compound  symmetry  system  functional  remark  result
GeAsPO₇  Cm  -  ML-HSE06  -  electronic permittivity 2.88
BaYCuSe₃  Cmcm  Mg_Y center, in the growth that favours it most  ML-r2SCAN+rVV10 with HSE06 band edges  further charges may be stable  formation energy with Fermi level in mid gap 0.05 eV
a-Al₂O₃-HfO₂-ZrO₂ (34.2 mol% Al₂O₃ and 18.8 mol% ZrO₂, balance HfO₂)  -  -  ML-r2SCAN with HSE06's shift  a learned potential made the glass; this method failed a lab check  predicted Tauc gap 5.56 eV
Ta₃VRu₂  P4/mmm  -  ML-r2SCAN, quasi-harmonic to first order  -  mean linear thermal expansion at 300 K by r2SCAN 6.1 10⁻⁶/K